Learned estimates of DFT results for materials that may not exist.

Crystal; Space group; System; Functional; Result
LiCdVF₆; #102; temp. 300 K; ML-r2SCAN+U; isotopically pure lattice thermal conductivity 2.2 W/(m K)
LaCd₄SbSe₅S₂; #1; -; ML-DFT (r2SCAN); mean lattice thermal conductivity with one isotope of each element at 300 K by the Boltzmann equation in r2SCAN 0.7 W/(m K)
Li2NiSnO4; P2/m; at 300 K; ML-r2SCAN+U; isotopically pure lattice thermal conductivity 5 W/(m K)
K₂CoPt₂O₆; #12; temp. 300 K; ML-r2SCAN+U; isotopically pure lattice thermal conductivity 9 W/(m K)
ZnAl₃SiP₅; #20; temperature: 300; ML-r2SCAN+rVV10; mean lattice thermal conductivity with one isotope of each element at 300 K by the Boltzmann equation in r2SCAN 34 W/(m K)
OsBrCl₆; #15; -; ML-r2SCAN+rVV10; mean lattice thermal conductivity with one isotope of each element at 300 K by the Boltzmann equation in r2SCAN 0.9 W/(m K)
BaTi(AlO₃)₂; #148; -; ML-DFT (r2SCAN); mean lattice thermal conductivity with one isotope of each element at 300 K by the Boltzmann equation in r2SCAN 6 W/(m K)
hexasodium disilicate; #15; temperature: 300; ML-DFT (r2SCAN); mean lattice thermal conductivity with one isotope of each element at 300 K by the Boltzmann equation in r2SCAN 2.1 W/(m K)
chalcopyrite BeSnN₂; -; temperature: 300; ML-r2SCAN+rVV10; mean lattice thermal conductivity with one isotope of each element at 300 K by the Boltzmann equation in r2SCAN 32 W/(m K)
K₂LiAlBi₂; #72; temperature: 300; ML-r2SCAN+rVV10; mean lattice thermal conductivity with one isotope of each element at 300 K by the Boltzmann equation in r2SCAN 2.0 W/(m K)
CoPtF6; R-3; at 300 K; ML-r2SCAN+U; isotopically pure lattice thermal conductivity 10 W/(m K)
Sr3Te2S; Immm; at 300 K; ML-r2SCAN+rVV10; isotopically pure lattice thermal conductivity 5 W/(m K)
PdAlCrO₆; #102; temp. 300 K; ML-DFT (r2SCAN); isotopically pure lattice thermal conductivity 25 W/(m K)
CaZrN₂; #166; temp. 300 K; ML-DFT (r2SCAN); isotopically pure lattice thermal conductivity 13 W/(m K)
potassium lanthanum tetrafluoride; #141; -; ML-DFT (r2SCAN); mean lattice thermal conductivity with one isotope of each element at 300 K by the Boltzmann equation in r2SCAN 4 W/(m K)
GdRbO₂; #166; temp. 300 K; ML-DFT (r2SCAN); isotopically pure lattice thermal conductivity 7 W/(m K)